# Estimates from a network trained on simulations for materials that may not exist

formula	symmetry	system	method	γ$_{surf}$ [J/m^2]
tin manganese oxide SnMn$_{2}$O$_{5}$	Cmmm, #65	(010) surface	ML-r²SCAN	0.75